Surrogate-model predictions

ML-predicted r²SCAN+rVV10 gives CsCl-type SmRh (111) grown on rhombohedral Al2O3 (0001) (remark: this method failed a lab check: work of separation) a work of separation of 2.9 J m-2.

ML-predicted r²SCAN+rVV10 gives cubic YSb (100) grown on hexagonal MoC (10-10) a work of separation of 1.7 J m-2.

ML-predicted r²SCAN+rVV10 predicts that hcp Lu (0001) grown on cubic FeSi (100) (remark: this method failed a lab check: work of separation) has a work of separation of 4.2 J m-2.

ML-predicted r²SCAN+rVV10 gives tetragonal AgInS2 (101) grown on tetragonal HgCdTe2 (100) [zincblende (110)] a work of separation of 0.6 J m-2.